Neural-network predictions for known or invented materials (not calculations):

formula; method; remark; static dielectric constant
SiPSe glass (atomic ratio Si:P:Se = 19:27:54); ML-r²SCAN; a learned potential made the glass; 7.44